Estimates for ideal, clean interfaces

## cubic TiN (100)/trigonal CaZn₂As₂ (0001) junction
ML-predicted r²SCAN+rVV10 results
remark: this method failed a lab check: work of separation
work of separation (WoS): 0.9 J/m²